At the ML-HSE level, Ba2SrMoO6 (space group R-3) shows an optical dielectric constant of 4.1.
At the ML-HSE06 + spin-orbit coupling level, the In0.6875Al0.3125As0.0625Sb0.9375–GaSb heterointerface (substrate: In0.875Al0.125As(001)) (remark: this method failed a lab check) shows a valence band step from the second layer to the first layer of 0.0 eV.